Learned estimates of DFT results for possibly hypothetical materials (not first-principles results)

ML-r²SCAN gives Tl3CaCdTa3O14 in C2/c a bulk elastic modulus of 153 GPa.
an ML model of a learned potential gives amorphous La50Si43Ta7 oxynitride with 22% N a density (d) of 5.19 g/cm³.
ML-HSE gives the (100) surface plane of K2OsCOBr5 in Pnma (from the bulk band edges) an ionization energy of 6.91 eV.
ML-r²SCAN gives Zr3Ru2Ge4 in C2/m a plasma frequency of 2.66 eV.